Estimates, from a fitted model

Columns: ML-estimated formation enthalpy [eV/atom]; ML-estimated Debye temperature [kelvin]; ML-estimated Hill shear modulus [GPa]
Y-Cu compound YCu3: -0.21 266 30.9
niobium zinc chloride Nb2ZnCl12: -1.4 174 7.4
HReO4: -1.4 215 11.0
ytterbium chromium silicide YbCr4Si8: -0.35 636 124
Pt-Mo compound Pt8Mo: -0.11 259 80
SmVZnCrO8: -2.4 369 34.2
AsO4As3: -1.0 219 11.2
CaNiC2O6: -2.0 557 51
Er-Os compound ErOs2: -0.31 270 81
lithium rubidium aluminum fluoride LiRb2AlF6: -3.5 365 26.5
SrTe2: -1.3 197 20.1
BiS0.88Se0.12I: -0.40 135 12.3
(NH4)2RuCl6: -0.65 244 7.9
silver telluride Ag3Te2: -0.10 144 13.3
sodium indium hydride Na3InH6: -0.12 342 14.1
W-Ce compound WCe2: 0.06 159 23.5